Properties predicted by machine learning for materials that may not exist (not first-principles results).

formula & space group & system & functional & remark & result \\
\hline
Fe(110)/CaWO₄(112) (scheelite type) & - & - & ML-r²SCAN+rVV10 & this method failed a lab check & work of interfacial separation per unit area 1.06 J/m^2 \\
H₁₆C₂₀N₂O₉ & Cm & - & ML-r²SCAN+rVV10 & - & average electron effective mass 9.4 m0 \\
amorphous Al0.9Ta0.1O1.6 on InGaSb2 & - & - & ML-r²SCAN with hybrid band edges & a learned potential made the glass; this method failed a lab check & conduction band offset of Al₀.₉Ta₀.₁O₁.₆ with respect to InGaSb₂ 3.16 eV \\
Au1 Hf1 Na1 O3 & Pmma & - & ML-DFT-r2SCAN & - & average linear thermal expansivity at room temperature 7.3 ppm/°C \\
Ba1 Cl8 Mn3 & R-3m & 300 K & ML-r²SCAN+U+rVV10 & - & phonon thermal conductivity of the isotopically pure crystal 1.28 W/(m·K) \\
junction between InSb₀.₆₂₅P₀.₃₇₅ and Al₀.₄₃₇₅In₀.₅₆₂₅Sb (substrate: InSb(001)) & - & - & ML-HSE06 with spin–orbit coupling & this method failed a lab check & conduction band offset of In₀.₅₆₂₅Al₀.₄₃₇₅Sb with respect to InP₀.₃₇₅Sb₀.₆₂₅ 0.69 eV \\
La4FeCoSn6 & I-4 & - & ML-DFT-r2SCAN & - & estimated band gap E_g 0.00 eV \\
ZnVO2 & R-3m & Ga on Zn's site & ML-r²SCAN with HSE06 band edges & further charges may be stable & ε(0/+) − E_v 1.38 eV \\
amorphous Ga31Ge13Se56 & - & - & ML-r²SCAN+rVV10 & a learned potential made the glass & mass density ρ_m 4.78 g/cm³ \\
GaSi16W7 & Pnma & - & ML-DFT-r2SCAN & - & room-temperature resistivity 51 micro-ohm cm \\
PbTe & Fm-3m & Ba on Pb's site & ML-DFT-HSE06 & further charges may be stable & ε(-/0) − E_v 1.47 eV \\
a-AgNaH (atomic ratio Ag:Na:H = 65:20:15, density 1.372 g/cm³) & - & - & ML-r²SCAN+rVV10 & a learned potential made the glass & Young modulus 34.6 GPa \\